Estimated by a model fitted to DFT

## Bi2S3(100) with an AlGaAs2(112) [zincblende (110)] overlayer
ML-predicted r²SCAN+rVV10 results
work of separation per unit area: 0.49 J/m^2

## I-42d AgGaS2(101) on I4/mmm Bi2O2Te(103)
ML-predicted r²SCAN+rVV10 results
work of separation per unit area: 0.64 J/m^2

## HfSiO4(110) with a CuAu(001) overlayer
ML-predicted r²SCAN+rVV10 results
remark: this method failed a lab check: work of separation
work of separation per unit area: 1.18 J/m^2

## Pm-3m Sc3InN(110) on C2/m BaBiO3(111)
ML-predicted r²SCAN+rVV10 results
remark: this method failed a lab check: work of separation
work of separation per unit area: 4.31 J/m^2

## Re(0001)/NbO(110) (niobium monoxide type)
ML-predicted r²SCAN+rVV10 results
remark: this method has passed no lab check, and failed one on pairs that react
interface separation energy: 3.58 J/m^2

## Tl(0001) on Ni2Si(100) (Co2Si structure)
ML-predicted r²SCAN+rVV10 results
remark: this method has passed no lab check, and failed one on pairs that react
interface separation energy: 1.73 J/m^2

## Ta5N6(0001) with a Zr2InN(0001) overlayer
ML-predicted r²SCAN+rVV10 results
work of separation per unit area: 2.56 J/m^2

## Li(110) with a TiSi(110) overlayer
ML-predicted r²SCAN+rVV10 results
work of separation per unit area: 1.87 J/m^2

## PbZrO3(011) with a PdCoO2(01-12) overlayer
ML-predicted r²SCAN+rVV10 results
remark: this method failed a lab check: work of separation
work of separation per unit area: 1.17 J/m^2

## tetragonal HfO2(100) with a Sb2TeSe2(0001) overlayer
ML-predicted r²SCAN+rVV10 results
work of separation per unit area: 0.47 J/m^2

## SmSI(0001) with a ZnSe(110) overlayer
ML-predicted r²SCAN+rVV10 results
work of separation per unit area: 0.2 J/m^2

## Cu2HgGeS4(110) with a WSi2(001) overlayer
ML-predicted r²SCAN+rVV10 results
remark: this method failed a lab check: work of separation
work of separation per unit area: 1.67 J/m^2

## AlInN2(110) [wurtzite (10-10)] with an YCo5(0001) overlayer
ML-predicted r²SCAN+rVV10 results
remark: this method failed a lab check: work of separation
work of separation per unit area: 2.38 J/m^2

## Cu3TaSe4(110) with a PdTe(10-10) overlayer
ML-predicted r²SCAN+rVV10 results
remark: this method failed a lab check: work of separation
work of separation per unit area: 0.65 J/m^2

## Sr2Sn(100) with a Ta(110) overlayer
ML-predicted r²SCAN+rVV10 results
remark: this method failed a lab check: work of separation
work of separation per unit area: 1.49 J/m^2

## I4/mcm Ta2B(001) on P63/mmc PtSn(10-10)
ML-predicted r²SCAN+rVV10 results
work of separation per unit area: 3.09 J/m^2

## Li2S(111) with a Bi(01-12) overlayer
ML-predicted r²SCAN+rVV10 results
remark: this method failed a lab check: work of separation
work of separation per unit area: 0.25 J/m^2

## HfRu(100) with a Ru7B3(11-20) overlayer
ML-predicted r²SCAN+rVV10 results
work of separation per unit area: 5.57 J/m^2

## Pt(111) with a LaCu2(0001) overlayer
ML-predicted r²SCAN+rVV10 results
work of separation per unit area: 4.04 J/m^2

## hexagonal GaN(0001)A with a Hf(0001) overlayer
ML-predicted r²SCAN+rVV10 results
remark: this method failed a lab check: work of separation
work of separation per unit area: 4.71 J/m^2

## SrMg2As2(0001) with an InAs(111)A overlayer
ML-predicted r²SCAN+rVV10 results
work of separation per unit area: 0.86 J/m^2

## Zr3GeO8(001) with an Ag(111) overlayer
ML-predicted r²SCAN+rVV10 results
remark: this method failed a lab check: work of separation
work of separation per unit area: 0.77 J/m^2

## R-3c Ni3C(10-14) on F-43m AgI(110)
ML-predicted r²SCAN+rVV10 results
remark: this method failed a lab check: work of separation
work of separation per unit area: 1.74 J/m^2

## IrO2(101) with a VIr3(111) overlayer
ML-predicted r²SCAN+rVV10 results
work of separation per unit area: 3.74 J/m^2

## Ni(001) on GeO2(100) (rutile structure)
ML-predicted r²SCAN+rVV10 results
remark: this method failed a lab check: a work of adhesion's change between two substrates
interface separation energy: 1.56 J/m^2

## P4/nmm BaHCl(001) on I-42m Cu2CdSiTe4(001)
ML-predicted r²SCAN+rVV10 results
work of separation per unit area: 0.36 J/m^2

## CaCd2Sb2(10-11) with a Ca2SnO4(010) overlayer
ML-predicted r²SCAN+rVV10 results
work of separation per unit area: 0.94 J/m^2

## Mg(0001)/ScPO4(100) (zircon type)
ML-predicted r²SCAN+rVV10 results
remark: this method failed a lab check: a work of adhesion's change between two substrates
interface separation energy: 0.63 J/m^2

## InBi(001) with a Ni3Ge(100) overlayer
ML-predicted r²SCAN+rVV10 results
work of separation per unit area: 1.89 J/m^2

## Si2N2O(100) with a Cu2GeTe3(121) overlayer
ML-predicted r²SCAN+rVV10 results
remark: this method failed a lab check: work of separation
work of separation per unit area: 1.96 J/m^2

## LiF(100) with a CuS2(110) overlayer
ML-predicted r²SCAN+rVV10 results
remark: this method failed a lab check: work of separation
work of separation per unit area: 0.23 J/m^2

## Co2MnSi(110) with an YbSi2(10-11) overlayer
ML-predicted r²SCAN+rVV10 results
work of separation per unit area: 3.06 J/m^2